Predictions of a model fitted to DFT (not calculations)

With ML-r2SCAN+rVV10, without spin-orbit coupling, averaged at 300 K, over all directions, we obtain for As2SeO2 [Pnma] an avg. mh* of 0.96 m_e.
Calculations on cadmium titanium oxide (CdTiO3) [R-3] with ML-DFT (r2SCAN) yield an effective mass (holes) of 2.16 m_e.
Calculations on RbPtIO6 [P312] with ML-DFT (r2SCAN) yield an effective mass (holes) of 8.8 m_e.
With ML-r2SCAN+rVV10, we obtain for In3AlSb2As2 [C2] an effective mass (holes) of 0.35 m_e.
With ML-DFT (r2SCAN), we obtain for CsCrSnS4 [Pm] an effective mass (holes) of 1.68 m_e.
With ML-HSE06 with spin-orbit coupling where it matters, averaged at 300 K, over all directions, we obtain for BaGeP2 [I-42d] a ⟨mh*⟩ (HSE06) of 0.38 m_e.
With ML-r2SCAN+U, we obtain for Sr3Co2O4F2 [I4/mmm] an effective mass (holes) of 1.02 m_e.
Calculations on SrBi2Se4 [I-42d] with ML-r2SCAN+rVV10 yield an effective mass (holes) of 1.01 m_e.
With ML-r2SCAN+rVV10, we obtain for SiH3I [P41212] an effective mass (holes) of 2.11 m_e.
With ML-DFT (r2SCAN), we obtain for Sr2LiPuWF11 [P-1] an effective mass (holes) of 34 m_e.
With ML-DFT (r2SCAN), we obtain for Ho2CdCu2S5 [Pm] an effective mass (holes) of 0.95 m_e.
With ML-DFT (r2SCAN), we obtain for ordered Ba0.5Sr0.5Nb2O6 [Pc] an effective mass (holes) of 4.0 m_e.
Calculations on CaSO5 [P-1] with ML-DFT (r2SCAN) yield an effective mass (holes) of 10.3 m_e.
With ML-r2SCAN+rVV10, we obtain for KNa2PuI6 [R3] an effective mass (holes) of 17.1 m_e.
With ML-DFT (r2SCAN), we obtain for PrBi2Se4Cl [P4/mmm] an effective mass (holes) of 0.52 m_e.
Calculations on CsLa2AgS4 [Cmcm] with ML-r2SCAN+rVV10 yield an effective mass (holes) of 1.50 m_e.